# Surrogate-model predictions for known or invented materials (not calculations)

We ran ML-DFT (r2SCAN) on a dilute Cu dopant in Ti [P63/mmc] and found that its solution energy relative to the elemental solute is 0.38 eV.